Crystal	Symmetry	Case	Theory	Remark	Result
Ir5Mn7 (20-1) surface	#12	-	ML-RPBE	-	RPBE adsorption energy of CO -1.82 eV
two-layer MnSb2Te4	-	-	ML-r²SCAN+rVV10	this method failed a lab check	separation work 0.314 J/m2
Sr6Bi3O (111) surface	#36	-	ML-r²SCAN+rVV10	-	specific surface energy 0.48 J/m2
AuAlWO6	Pbcm	-	ML-DFT (r2SCAN)	-	heat of formation -1.92 eV per atom
a-La4Ge9Se87 (at.%)	-	-	ML-DFT (r2SCAN)	a learned potential made the glass	static dielectric constant 9.3
BaTe3O8	#147	-	ML-DFT (r2SCAN)	-	static relative permittivity 19.3
BaSr7Au8Ga8Ti8O48	#216	-	ML-PBE0	without LO-TO splitting	maximum zone-center phonon frequency (no LO-TO splitting) 809 cm^-1
amorphous Ga41Si29Ti23Zr7 oxide	-	-	ML-DFT (r2SCAN)	a learned potential made the glass	static dielectric constant 10.7
Li4Ba2SrP4	Immm	(010) surface, from the bulk band edges	ML-hybrid DFT (HSE06)	-	ionization potential (IP) 3.13 eV
Al5O3N3	#25	v_{N}	ML-hybrid DFT (HSE06)	further charges may be stable	charge-state transition level (0/−) referenced to the VBM 4.71 eV
ZnMnTeSe (11-20) surface	#160	-	ML-r²SCAN+rVV10	-	specific surface energy 0.53 J/m2
a-SnO2-ZnO (molar ratio 90:10)	-	-	ML-r²SCAN+rVV10	a learned potential made the glass	mass density 6.51 g/cm3
CH5SeSBr3	#1	-	ML-r²SCAN+rVV10	-	average electron effective mass 0.83 m0
SmLuSc2O6	Ibca	-	ML-DFT (r2SCAN)	-	G 71 GPa
SrHfFe2NiO7	#109	-	ML-DFT (r2SCAN)	-	r2SCAN-calculated ε_inf 5.47
BaSr2Cu15Sn4Ge2	#160	-	ML-DFT (r2SCAN)	-	bare plasma frequency ω_pl 3.35 eV
Sr5In2Bi	#140	-	ML-r²SCAN+rVV10	-	heat of formation -0.67 eV per atom
a-HfO2 covered by CdPb, interfacial oxygen 4.5 nm⁻²	-	-	ML-DFT (r2SCAN)	a learned potential made the glass; this method failed a lab check	effective gate work function φ_m,eff 4.73 eV
K2CeBr8	#12	-	ML-r²SCAN+rVV10	-	effective mass of holes 3.15 m0
LiBeN	R3m	-	ML-r²SCAN, quasi-harmonic to first order	-	r²SCAN orientation-averaged coefficient of linear thermal expansion at 300 K 12.2 ppm/°C
Cu70Ti5W3P22 metallic glass (at.%)	-	-	ML-DFT (r2SCAN)	a learned potential made the glass	mass density 7.75 g/cm3
YAgSe2	P212121	-	ML-DFT (r2SCAN)	-	effective mass of holes 0.62 m0
Sr3Cu2Sc2O5Se2 (411) surface	#139	from the bulk band edges	ML-hybrid DFT (HSE06)	-	ionization potential (IP) 4.01 eV
AlTa on amorphous HfSiO4	-	-	ML-DFT (r2SCAN)	a learned potential made the glass	work of separation with slabs frozen at the interface geometry 1.26 J/m2